Output of a DFT surrogate for known or invented materials (not calculations)

We ran ML-DFT-r2SCAN on a neutral Cs vacancy in Cs8P8PdPt3 [Pm] (Cs-rich) and found that its E_f is 1.72 eV.

When cubic Li4Bi3 [I-43d, cubic] is calculated with ML-DFT-r2SCAN, the estimated bandgap is 0.00 eV.

When the PbTiO3–KNbO3 heterointerface, strained to La0.5Y0.5ScO3 (001) is calculated with an ML model of a dielectric-dependent hybrid + SOC (remark: this method failed a lab check), the conduction band step from PbTiO3 to KNbO3 is -0.42 eV.

We ran ML-DFT-HSE06 on LiCuF3 [Pnma] and found that its optical permittivity ε_opt is 2.37.